Estimates, from a fitted model

# ML-estimated relative permittivity; ML-estimated polycrystalline shear modulus [GPa]; ML-estimated compression modulus [GPa]; ML-estimated energy of formation [eV atom⁻¹]; ML-estimated room-temperature thermal conductivity [W/(m K)]
Er₃O₁₂Y₅: 12.3 68 147 -3.93 7.1
Rb4BC5O11: 4.79 11.6 24.3 -1.78 1.38
BCdO₄Sc (space group Pnma, No. 62): 12.8 52 143 -2.80 4.62
CdOPrSb: 27.1 29.3 70 -1.75 1.94
Ca₁.₉₂Nd₀.₀₄Ce₀.₀₄Mg₀.₉₈V₀.₀₂Si₂O₇: 10.1 40.4 105 -3.35 2.45
B₃Ca₄PrS₁₀: 11.2 23.2 48.8 -1.60 1.18
Tl1.9Nd0.1Te3: 46.5 9.8 23.9 -0.27 0.413
F₄H₄MgO₂Sr: 7.3 25.9 45.8 -2.53 1.88
Eu₃N₈O₆V₆: 18.3 65 143 -1.85 4.52
Na3YbSi2O7: 8.2 43.8 86 -2.99 3.53
FeO₇SmW₂: 16.7 57 141 -2.46 2.64
Nb₂Sr₅Ta₂Te₁₅: 24.5 17.2 37.3 -0.98 0.454
SnCl: 22.7 9.1 21.9 -0.78 4.79
BaMgIF3: 9.0 22.2 42.2 -3.43 1.50
Er₂O₁₂W₃: 10.5 35.7 73 -2.75 2.41
Fe₁.₇Ti₁.₃O₄: 22.6 55 154 -2.41 3.53